the interface of In₀.₈₇₅Ga₀.₁₂₅As with Al₀.₅Ga₀.₅As₀.₅Sb₀.₅ grown on GaAs(001) was studied in ML-HSE06 + spin-orbit coupling (remark: this method failed a lab check), where its electron barrier from the first layer into the second equals 0.87 eV.
Cd₁₄Ga₂Sn₇Te₂₈S₃ (space group Cm, monoclinic) was studied in ML-r2SCAN, where its electronic permittivity by r2SCAN equals 8.5.
A vacant Bi site in C₉H₅Bi₃ (space group P2₁/c, monoclinic) was studied in ML-DD-RSH-CAM (remark: further charges may be stable), where its transition level above valence band (+1/0) equals 0.50 eV.
Within ML-r2SCAN, the amorphous SiO₂/HfO₂ interface modified by an oxide layer of 50 at.% Ge and 50 at.% Ra on a cation basis (remark: a learned potential made the glass; this method failed a lab check; the HfO2 is largely crystalline) is found to have a threshold shift of -0.783 V.